amorphous Ge17Sb11Se49S23 by ML-HSE06 (remark: a learned potential made the glass) => predicted gap without tail states 2.4 eV
Y5Ag2Te2 (space group Cmcm) by ML-r²SCAN+rVV10 => plasma frequency 2.0 eV
Ir2NbYSb2 (space group Pmn21), neutral Sb-site vacancy (V(Sb)), Sb-rich conditions by ML-r²SCAN+rVV10 => defect formation energy 4.9 eV
chalcopyrite Ga0.5Al0.5P, Si atom occupying an Al lattice site (Si(Al)) by ML-r²SCAN with HSE06 band edges (remark: further charges may be stable) => transition level above valence band (+1/0) 2.2 eV
amorphous Ti61Si24Zr15 oxide by ML-r²SCAN+rVV10 (remark: a learned potential made the glass) => formation energy -3.3 eV/atom
NpU3Fe3P4ClO16 (space group P3m1) by ML-r²SCAN+U => hole mass 22 m_e
non-crystalline Ge38Sb9Se53 by an ML model of a learned potential => density 4.7 g/cm³
RbCdAsO4 (space group I-4) by ML-r²SCAN => mean electron mass 0.5 electron masses